compound & space group & method & E$_{coh}$ per atom [eV atom⁻¹] \\
\hline
Na$_4$ZnSi & #164 & ML-r²SCAN & 1.7 \\
Zr$_3$In$_2$O$_3$F$_8$ & #4 & ML-r2SCAN+rVV10 & 5.9 \\
Y$_2$Sb$_3$O$_8$F$_5$ & #176 & ML-r²SCAN & 5.0 \\
Ti8SiSb2 & C2/m & ML-r²SCAN & 4.7 \\
Ba$_3$Mg$_2$Cu$_4$In$_2$ & #164 & ML-r²SCAN & 2.8 \\
Ti$_4$V$_2$Sn$_3$ & #123 & ML-r²SCAN & 4.5 \\
trigonal BaGa2Rh2Sr & P-3m1, #164 & ML-r²SCAN & 4.0 \\
Lu$_8$Si$_3$Bi$_8$Te$_4$ & #12 & ML-r2SCAN+rVV10 & 4.4 \\
TaCoSi & #62 & ML-r2SCAN+rVV10 & 6.8 \\
niobium oxytriiodide & #15 & ML-r2SCAN+rVV10 & 4.0 \\
SrAuCuF$_7$ & #47 & ML-r²SCAN & 3.9 \\
Mn$_2$RhAl & #1 & ML-r²SCAN & 4.4 \\
NaCa2AmF8 & I422 & ML-r²SCAN & 5.2 \\
Dy$_3$Ag$_3$As$_4$ & #220 & ML-r²SCAN & 4.1 \\
W$_3$Rh$_3$Pt$_2$ & #47 & ML-r²SCAN & 6.7 \\
K$_5$TeAsSe$_2$Br$_5$Cl & #14 & ML-r2SCAN+rVV10 & 3.0 \\
CaZn$_2$Ti$_8$O$_{19}$ & #1 & ML-r²SCAN & 6.3 \\
CaCoNiP2 & I-4m2 & ML-r²SCAN & 4.5 \\
Co$_3$Ni & #139 & ML-r²SCAN & 4.7 \\
TiNb$_6$Ga & #38 & ML-r²SCAN & 5.9 \\
V$_5$Ru$_4$Ir & #123 & ML-r²SCAN & 5.9 \\
ErPtGe & #62 & ML-r²SCAN & 5.9 \\
tetragonal KMnO2 & I-4m2, tetragonal & ML-r²SCAN & 4.3 \\